# A fitted model's guesses for known or invented materials

Calculations on Cs6BaMg3SiSn3S15 (space group Amm2) (T = 300 K) with ML-r2SCAN+rVV10 yield an isotopically pure lattice thermal conductivity of 0.50 W/(m K). Calculations on Cs2BaNb2O7 (space group Fmm2) with ML-r2SCAN, quasi-harmonic to first order yield a mean linear thermal expansion at 300 K by r2SCAN of 15.1 10⁻⁶/K. With ML-r2SCAN+rVV10, we obtain for phosphorene monolayer supported on VSe2 a unrelaxed work of separation of 0.32 J/m². Calculations on double-layer LuSbS4 with ML-r2SCAN+rVV10 (remark: this method failed a lab check) yield a work of separation of 0.255 J/m². Calculations on the point defect Si_i in BaSi7N10 (space group Pc) with ML-r2SCAN with HSE06 band edges (remark: further charges may be stable) yield a transition level above valence band (+1/0) of 3.48 eV. With ML-r2SCAN, we obtain for ScTaC2 (space group R-3m) an estimated band gap of 0.00 eV. Calculations on Sc2(SeO3)3 (space group P6_3/m) with ML-r2SCAN yield a static permittivity of 7.7. Calculations on ScAgIn5 (space group P4/mmm) with ML-r2SCAN+rVV10 yield a shear modulus of 16.2 GPa. Calculations on AcNi2Ge(0001) surface (space group R-3m) with ML-r2SCAN yield an adsorption energy of H by r2SCAN of -0.92 eV. With ML-r2SCAN, we obtain for SrZn2Sn2(103) surface (space group P4/mmm) a work function of 3.86 eV. With ML-r2SCAN and r2SCAN+rVV10, we obtain for C4H5NO2S2 (space group P2_12_12_1) a static permittivity of 4.26. Calculations on a CdSeTe (50% Te)/HgCdTe (50% Hg) heterostructure (substrate: GaSb(001)) with ML-HSE06 + SOC (remark: this method failed a lab check) yield a hole barrier from the first layer into the second of -0.62 eV. Calculations on the point defect Vac_O in GeSn2O6 (space group C2/c) (in the growth environment that most promotes this defect) with ML-r2SCAN with HSE06 band edges (remark: further charges may be stable) yield a formation energy with Fermi level in mid gap of -0.25 eV. Calculations on Rh3Cu(110) surface (space group I4/mmm) with ML-r2SCAN yield a work function of 4.71 eV. Calculations on MgS (100) [Fm-3m] on a Ga2O3 (01-12) [R-3c] substrate, coincidence cell 2 with ML-r2SCAN+rVV10 with HSE06 band edges yield a valence offset (film less substrate) of 1.66 eV. Calculations on non-crystalline Zn0.42Sn0.36Si0.22Ox with ML-r2SCAN+rVV10 (remark: a learned potential made the glass) yield a density of 5.25 g/cm³.